Learned estimates of DFT results:

Ni2Sb5Te2 in Cmcm / ML-r²SCAN / reflectivity for light of wavelength 633 nm 64.8 %
BaGeSn in P21/m / ML-r²SCAN+rVV10 / reflectivity for light of wavelength 633 nm 45.6 %
YScZn6Ir8 in R-3m / ML-r²SCAN / reflectivity for light of wavelength 633 nm 55.2 %
CaDy2Te3 in P-3m1 / ML-r²SCAN+rVV10 / reflectivity for light of wavelength 633 nm 26.0 %
Pd8SnAs2 in C2/m / ML-r²SCAN / reflectivity for light of wavelength 633 nm 57.9 %
Ac2ReNiN3 in Imm2 / ML-r²SCAN / reflectivity for light of wavelength 633 nm 36.3 %
Au3Ca4GaY2 in P-4m2 / ML-r²SCAN / reflectivity for light of wavelength 633 nm 62.6 %
Ca8Co2Ga12Ir9La6Pt3 in P-4m2 / ML-r²SCAN / reflectivity for light of wavelength 633 nm 54.3 %
Pd2Pt2Sr in I4/mmm / ML-r²SCAN / reflectivity for light of wavelength 633 nm 58.9 %
Ba2CuAs2 in C2/m / ML-r²SCAN+rVV10 / reflectivity for light of wavelength 633 nm 40.2 %
CrSiTe4 in C2/m / ML-r²SCAN+rVV10 / reflectivity for light of wavelength 633 nm 37.8 %
Ba2FeIr in Amm2 / ML-r²SCAN / reflectivity for light of wavelength 633 nm 44.5 %